Estimates, from a fitted model

# ML-estimated Debye characteristic temperature [K]; ML-estimated thermal conductivity λ [W m⁻¹ K⁻¹]; ML-estimated formation energy [eV per atom]
Mo$_{0.81}$Re$_{0.19}$ 422 51 -0.01
Al(FeSi)$_{6}$ 673 12.0 -0.38
TbInMn$_{2}$ 275 6.1 -0.26
MnSb$_{2}$ 246 9.4 -0.13
CrIr 442 49.3 -0.18
Mg3BeTe4 221 4.44 -0.9
LaGe$_{3}$Pt 278 22.3 -0.79
Dy$_{5}$Al$_{2}$Ru$_{3}$ [I2$_{1}$3, #199] 225 6.4 -0.52